Estimated by a model fitted to DFT

1. InBi(102)/AgGaTe₂(110): ML-r2SCAN+rVV10 (remark: this method failed a lab check: work of separation) work of separation 0.43 J/m²
2. Re(0001)/LiRhO₂(0001): ML-r2SCAN+rVV10 (remark: this method failed a lab check: work of separation) work of separation 0.69 J/m²
3. AlB₂(10-12)/fcc Co(110): ML-r2SCAN+rVV10 work of separation 4 J/m²
4. Cd(0001)/Ag(111): ML-r2SCAN+rVV10 work of separation 1.67 J/m²
5. P63/mmc TiSe(10-10) on P4/mmm TiAlN2(001) [rock salt (100)]: ML-r2SCAN+rVV10 work of separation 1.06 J/m²
6. Pnma HfSi(001) on Cmcm InBr(010): ML-r2SCAN+rVV10 (remark: this method failed a lab check: work of separation) work of separation 1.01 J/m²
7. HfB₂(10-11)/TaN(10-11) (P-62m): ML-r2SCAN+rVV10 work of separation 3.54 J/m²
8. CoSn₂(101)/Nb(110): ML-r2SCAN+rVV10 work of separation 3.12 J/m²
9. ZnGa₂Se₄(001)/YN(100): ML-r2SCAN+rVV10 work of separation 1.43 J/m²
10. ZnGeP₂(110)/trigonal La₂O₃(0001): ML-r2SCAN+rVV10 work of separation 0.83 J/m²
11. Fm-3m Pt(110) on Fm-3m CaS(100): ML-r2SCAN+rVV10 (remark: this method failed a lab check: work of separation) work of separation 2.16 J/m²
12. NbO(100)/MgB₂(10-11): ML-r2SCAN+rVV10 work of separation 3.38 J/m²